Surrogate-model predictions

1. P63/mmc Tl(0001) on Fm-3m BaF2(111): ML-predicted r2SCAN+rVV10 (remark: this method failed a lab check: work of separation) work of separation (WoS) 0.32 J/m^2
2. film of tetragonal HfSiS(001) on cubic ZrO₂(111): ML-predicted r2SCAN+rVV10 (remark: this method failed a lab check: work of separation) work of separation (WoS) 0.37 J/m^2
3. Pm-3m Ti3InN(100) on P63/mmc PtSb(10-10): ML-predicted r2SCAN+rVV10 work of separation (WoS) 2.15 J/m^2
4. film of cubic C(110) on orthorhombic ZnGeN₂(010): ML-predicted r2SCAN+rVV10 work of separation (WoS) 2.42 J/m^2
5. film of orthorhombic Mo₂C(111) on orthorhombic Ag₂GeO₃(001): ML-predicted r2SCAN+rVV10 (remark: this method failed a lab check: work of separation) work of separation (WoS) 3.1 J/m^2
6. film of cubic Co(111) on cubic YSb(100): ML-predicted r2SCAN+rVV10 work of separation (WoS) 2.35 J/m^2
7. film of tetragonal TaRu(101) on cubic ScAl₃(111): ML-predicted r2SCAN+rVV10 work of separation (WoS) 3.54 J/m^2
8. Ag(111)/Sr-terminated SrVO₃(001) interface: ML-predicted r2SCAN+rVV10 (remark: this method has passed no lab check, and failed one on pairs that react) interfacial cleavage energy 0.88 J/m^2
9. film of orthorhombic PtSi(101) on cubic Na(110): ML-predicted r2SCAN+rVV10 work of separation (WoS) 1.74 J/m^2
10. film of cubic LaPd₃(111) on trigonal NiTe₂(0001): ML-predicted r2SCAN+rVV10 work of separation (WoS) 1.6 J/m^2
11. film of orthorhombic SrNbO₃(010) on cubic AlP(110): ML-predicted r2SCAN+rVV10 (remark: this method failed a lab check: work of separation) work of separation (WoS) 1.33 J/m^2
12. I4/mcm CuAl2(101) on Fm-3m GdSb(100): ML-predicted r2SCAN+rVV10 work of separation (WoS) 1.54 J/m^2
13. P3121 IrGe4(0001) on P-3m1 Ti2O(01-11): ML-predicted r2SCAN+rVV10 work of separation (WoS) 3.21 J/m^2
14. film of tetragonal BaWO₄(101) on hexagonal Li₃P(0001): ML-predicted r2SCAN+rVV10 work of separation (WoS) 0.69 J/m^2
15. Pmn21 Ag3PS4(010) on P-3m1 Sm2O2S(0001): ML-predicted r2SCAN+rVV10 work of separation (WoS) 0.59 J/m^2
16. film of monoclinic MoO₂(100) on monoclinic CoGe(100): ML-predicted r2SCAN+rVV10 work of separation (WoS) 1.7 J/m^2